According to ML-DFT (r2SCAN), Ca3Cu10Pt9Au2 (P3) has a plasma frequency ω_p of 3.37 eV.
According to ML-DFT (r2SCAN), LuPtSn (Pnma, orthorhombic) has a plasma frequency ω_p of 4.18 eV.
According to ML-DFT (r2SCAN), Al3VNi2 (P4/mmm) has a plasma frequency ω_p of 3.33 eV.
According to ML-DFT (r2SCAN), CoNi2Ir3 (C2/m, monoclinic) has a plasma frequency ω_p of 4.74 eV.
At the ML-DFT (r2SCAN) level, ordered YAl3.75In1.25Pt2 (Immm, orthorhombic) shows a plasma frequency ω_p of 3.13 eV.
At the ML-DFT (r2SCAN) level, Ti5InGe2 (I4/mmm, tetragonal) shows a plasma frequency ω_p of 2.76 eV.
According to ML-DFT (r2SCAN), Ti4Pd3Al (Pmma, orthorhombic) has a plasma frequency ω_p of 3.05 eV.
According to ML-DFT (r2SCAN), Ti5Zn2Al (I4/mmm, tetragonal) has a plasma frequency ω_p of 2.85 eV.
At the ML-DFT (r2SCAN) level, AlSn2 (Pnnm, orthorhombic) shows a plasma frequency ω_p of 7.58 eV.
At the ML-DFT (r2SCAN) level, NiIrCuAl (F-43m) shows a plasma frequency ω_p of 5.29 eV.
According to ML-r2SCAN+rVV10, InSnSe2 (R-3m, rhombohedral) has a plasma frequency ω_p of 4.55 eV.
According to ML-r2SCAN+rVV10, MgNi6Sb (Pmm2, orthorhombic) has a plasma frequency ω_p of 3.38 eV.
According to ML-r2SCAN, from the Fermi surface, HfTi7N6 (I-4m2) has an average Drude plasma frequency of 3.14 eV.
According to ML-DFT (r2SCAN), TiFe4Ge (C2/m) has a plasma frequency ω_p of 3.61 eV.
According to ML-r2SCAN, from the Fermi surface, SrRh5Si3 (Cmcm) has an average Drude plasma frequency of 2.65 eV.
According to ML-r2SCAN+rVV10, Ca3Au3C2N (C2) has a plasma frequency ω_p of 3.21 eV.